In<sub>2</sub>SiAg<sub>4</sub>WS<sub>8</sub> in I-42m / ML-r²SCAN / shear modulus: 13 GPa